According to ML-r2SCAN with HSE06 band edges, a PdAs₂/Si (111) Schottky contact, with segregated B (remark: this method failed a lab check) has an electron Schottky barrier of 0.79 eV.

According to ML-r2SCAN with HSE06 band edges, a Sn₄As₃/Si (100) Schottky contact (remark: this method failed a lab check) has an electron Schottky barrier of 0.44 eV.

According to ML-r2SCAN with HSE06 band edges, a ZrNi₂Ga/Si (111) Schottky contact, with segregated Sn (remark: this method failed a lab check) has an electron Schottky barrier of 0.35 eV.

At the ML-r2SCAN with HSE06 band edges level, a Zr₂Si/H-terminated diamond (111) Schottky contact (remark: this method failed a lab check) shows an electron Schottky barrier of 4.31 eV.

At the ML-r2SCAN with HSE06 band edges level, an YS/diamond (100) Schottky contact (remark: this method failed a lab check) shows an electron Schottky barrier of 4.53 eV.

According to ML-r2SCAN with HSE06 band edges, an Yb/β-Ga₂O₃ (010) Schottky contact (remark: this method failed a lab check) has an electron Schottky barrier of 0.05 eV.

At the ML-r2SCAN with HSE06 band edges level, a Ru₂Si/Ge (110) Schottky contact (remark: this method failed a lab check) shows an electron Schottky barrier of 0.54 eV.

According to ML-r2SCAN with HSE06 band edges, V3Pt on c-BN(001) (remark: this method failed a lab check) has an electron Schottky barrier of 3.39 eV.

According to ML-r2SCAN with HSE06 band edges, an YB₁₂/InGaP₂ (110) Schottky contact (remark: this method failed a lab check) has an electron Schottky barrier of 0.58 eV.

At the ML-r2SCAN with HSE06 band edges level, a ZrVSi/AlGaN₂ (0001̄) Schottky contact (remark: this method failed a lab check) shows an electron Schottky barrier of 1.94 eV.

At the ML-r2SCAN with HSE06 band edges level, a Mo₂N/Si (100) Schottky contact, with segregated Y (remark: this method failed a lab check) shows an electron Schottky barrier of 0.37 eV.

According to ML-r2SCAN with HSE06 band edges, a PdTe₂/InGaP₂ (001) Schottky contact (remark: this method failed a lab check) has an electron Schottky barrier of 0.99 eV.

According to ML-r2SCAN with HSE06 band edges, V3Pd on GaSb(001) (remark: this method failed a lab check) has an electron Schottky barrier of 0.46 eV.

According to ML-r2SCAN with HSE06 band edges, a TiS/AlGaN₂ (0001) Schottky contact (remark: this method failed a lab check) has an electron Schottky barrier of 0.88 eV.

According to ML-r2SCAN with HSE06 band edges, CaBi2 on 6H-SiC(0001) (remark: this method failed a lab check) has an electron Schottky barrier of 1.05 eV.

At the ML-r2SCAN with HSE06 band edges level, a BaSi₆/AlGaN₂ (0001̄) Schottky contact (remark: this method failed a lab check) shows an electron Schottky barrier of 1.60 eV.